* Ge2OSi6Y (#166): ML-HSE06, on the structure from r²SCAN, of the electrons alone, at long wavelengths index of refraction (n) 3.26
* BLaO12S3 (#15): ML-r²SCAN shifted to the HSE06 gap direct absorption edge (α = 1 μm⁻¹) 7.45 eV
* Co4InMoY6 (#164): ML-r²SCAN imaginary dielectric function ε2 (interband only) at 5 eV 7.19
* TiAuGaAl (Pmmm): ML-r²SCAN first (lowest) plasmon energy 15.1 eV
* gallium(III) phosphite (#176), T/K = 300: ML-r²SCAN κL 3.16 W/m-K
* Ca3O9PbSb2Sr (#26): ML-r²SCAN net magnetization 0.000 μB per atom
* C8H5Cl2FO (#14): ML-r²SCAN + SOC band gap Eg including spin-orbit coupling (r2SCAN) 3.48 eV
* NaOPTh (#35): ML-r²SCAN constant-volume specific heat capacity at 298 K 0.300 J/(g K)
* hexagonal perovskite Ba3LaO9Ru2, T/K = 300: ML-r²SCAN lattice thermal diffusivity αL 0.56 mm²/s
* SnSeS (C2/m): ML-r²SCAN+rVV10 and r²SCAN polaron-renormalised hole mass 0.93 mₑ
* Al6Au8Pd3Zr3 (#186): ML-r²SCAN mean ε2 over 800–2500 nm (interband only, no Drude term) 42.1
* BeNSbTh (#129): ML-r²SCAN electron effective mass along c 1.44 mₑ
* BiKO2 (#15), T/K = 300: ML-r²SCAN percentage of the inverse lifetime of heat-carrying phonons due to four-phonon collisions 11.7
* Ag2AsSe3TeZn (#8): ML-r²SCAN + SOC spin-splitting parameter α of the valence band 0.3321 eV Å
* Zr9GaBi2 (P4/mmm): ML-r²SCAN DOS at EF with SOC 0.86 per eV per atom
* AlBCl6Ge13H9O (#2): ML-r²SCAN+rVV10 CB1–CB2 separation 0.27 eV
* FMg2O4P (#33): ML-r²SCAN largest longitudinal piezoelectric charge coefficient 4.7 pC/N
* As2CoZn2 (#194): ML-r²SCAN maximum integrated spin magnetization within an atomic sphere 1.26 Bohr magnetons
* potassium tetraoxorhenate(VII) (#88), Cl replacing O: ML-HSE06 (remark: further charges may be stable) acceptor level (0/−) below Ec 0.53 eV
* O17Pb15Ti (#25): ML-r²SCAN+rVV10 high-frequency edge of the phonon DOS 739 cm-1
* Ra5Te3O14 (Cmce): ML-r²SCAN e⁻ polaron eff. mass 0.81 mₑ
* NPt2Zn5 (Immm): ML-r²SCAN root-mean-square Fermi velocity 7.74 ×10⁵ m/s
* MgMnV4O12 (P1): ML-GW (G0W0 from r²SCAN) predicted E_gap with SO coupling 2.41 eV
* Bi3Pt2Sb (#4): ML-r²SCAN+rVV10 net magnetization 0.000 μB per atom